# Machine-learning estimates for materials that may not exist

1. tetragonal Li3AlAs2 (space group I-42d): ML-r2SCAN meta-GGA (remark: without LO-TO splitting) highest-frequency Γ mode without LO–TO splitting 431 cm^-1